cubic Co2FeSi (111) on a monoclinic Pt6Si5 (001) substrate; ML-r2SCAN+rVV10 (remark: this method failed a lab check); work of separation per unit area: 4.43 J/m²
trigonal CaI2 (0001) on an orthorhombic ZrTe5 (010) substrate; ML-r2SCAN+rVV10 (remark: this method failed a lab check); work of separation per unit area: 0.17 J/m²
monoclinic MoO2 (010) on a monoclinic HfTe3 (001) substrate; ML-r2SCAN+rVV10 (remark: this method failed a lab check); work of separation per unit area: 0.25 J/m²
cubic Pd (111) on a hexagonal Li3P (0001) substrate; ML-r2SCAN+rVV10 (remark: this method failed a lab check); work of separation per unit area: 1.85 J/m²